Every entry in this file is a machine-learned estimate of what the listed functional would return, not a calculated or measured result. Some random noise has been added.

Question: For the AgMg(110)/ZrO$_{2}$(111) (baddeleyite type) junction incorporating Al at a dose of 3.4e14 cm^-2 (remark: not checked against measurements), what is the relaxed interfacial work of separation in estimated DFT-r2SCAN? Answer: 1.0 J/m².
With exchange and correlation described by estimated r2SCAN+rVV10, the relaxed work of adhesion for K(110)/Hf-terminated aluminium diboride-structured HfB$_{2}$(0001) with Cr at 5.4 atoms per nm² between film and substrate (remark: this method has passed no lab check, and failed one on pairs that react) is 0.8 J/m².
Note that the estimated r2SCAN+rVV10 film-substrate work of separation (including relaxation, with the impurity remaining on the surface where it is more stable) for the interface between Os(0001) and HfO$_{2}$(101) (tetragonal zirconia type) containing 8.9e14 Al atoms per square centimetre (remark: this method failed a lab check: a work of adhesion's change between two substrates) is 1.9 J/m².
For the Cr(110)/rock salt-structured MgO(001) junction incorporating an amount of H equivalent to 0.17 ML (remark: not checked against measurements), the work of adhesion (energy per area to part the interface into relaxed surfaces, leaving the impurity where the energy is lower) expected from estimated DFT-r2SCAN is 0.7 J/m².
This section concerns Pt(111) deposited over 1/4 ML of Ti on andalusite-structured Al$_{2}$SiO$_{5}$(101) (remark: this method failed a lab check: a work of adhesion's change between two substrates), whose work of separation (relaxed separated slabs minus the joined interface, per unit area, with the impurity on its preferred side) in estimated r2SCAN+rVV10 is 1.8 J/m².
Modelling an interface holding 0.58 ML of N between Cr(110) and rock salt-structured VC(110) (remark: this method has passed no lab check, and failed one on pairs that react) with estimated r2SCAN+rVV10, one finds that the interfacial work of separation is 2.9 J/m².
Method: estimated r2SCAN+rVV10; property: relaxed work of separation; structure: the Ti(0001)/fluorite-structured CaF$_{2}$(111) junction incorporating N impurities at 1.2e15 cm⁻² (remark: this method failed a lab check: a work of adhesion's change between two substrates); value: 0.6 J/m².
Estimated r2SCAN+rVV10 predicts the impurity-modified work of separation for Sn(100) on TiSi$_{2}$(010) (C54 type) with 1/2 ML of F trapped beneath the film (remark: this method has passed no lab check, and failed one on pairs that react) to be 0.74 J/m².
If you need the relaxed work of adhesion for the Sb(0001)-on-MnP-structured NiSi(011) interface carrying H at 1.00 monolayer coverage (remark: not checked against measurements), estimated DFT-r2SCAN gives about 0.0 J/m².
Note that the estimated r2SCAN+rVV10 relaxed separation work (lower of the values for leaving the impurity on the film or on the substrate) for rutile-structured OsO$_{2}$(110) coated with Ru(0001), with 1/3 ML of H at the boundary (remark: this method has passed no lab check, and failed one on pairs that react) is 1.7 J/m².
Evaluating the work of separation (relaxed separated slabs minus the joined interface, per unit area, with the impurity on its preferred side) for Pb(001) in contact with X2 oxyorthosilicate-structured Y$_{2}$SiO$_{5}$(001) across an interface containing F at 4.1 atoms per nm² (remark: not checked against measurements) with estimated DFT-r2SCAN gives 0.97 J/m².
The entry for a film of CuZn(110) on A-type sesquioxide-structured La$_{2}$O$_{3}$(0001) with 8.6 H atoms per square nanometre at the interface (remark: this method failed a lab check: a work of adhesion's change between two substrates) records the estimated r2SCAN+rVV10 impurity-modified work of separation as about 0.6 J/m².
Here the relaxed work of adhesion for the RuAl(110)/CrB-structured NbB(111) stack with 6.5 atoms of O per square nanometre between the layers (remark: this method has passed no lab check, and failed one on pairs that react) is given by estimated r2SCAN+rVV10 as 2.49 J/m².
In estimated DFT-r2SCAN, the relaxed work of separation (cost per unit area of detaching the film, with the impurity on the more favourable face) associated with the Nb(110)/Al$_{2}$O$_{3}$(11$\bar{2}$0) (corundum type) junction incorporating 4.2 S atoms per square nanometre (remark: not checked against measurements) is about 0.6 J/m².
Density functional theory with estimated DFT-r2SCAN puts the relaxed separation work (lower of the values for leaving the impurity on the film or on the substrate) for CuAu(101) bonded to TaN(110) (rock salt type) with 6.1 H atoms per square nanometre in between (remark: not checked against measurements) at 1.00 J/m².
The estimated r2SCAN+rVV10 result for the separation energy per unit area (after relaxation, impurity kept on the side that minimizes the energy) of the Bi(0001)/Ta-terminated 211 MAX-structured Ta$_{2}$AlC(0001) stack with N at an areal density of 4.1 nm^-2 between the layers (remark: this method has passed no lab check, and failed one on pairs that react) is 1.0 J/m².
For the film-substrate work of separation (including relaxation, with the impurity remaining on the surface where it is more stable) of the Bi(0001)/A-type sesquioxide-structured La$_{2}$O$_{3}$(0001) interface with a sheet density of 3.3e14 N atoms per cm² (remark: not checked against measurements), estimated DFT-r2SCAN yields about 0.08 J/m².
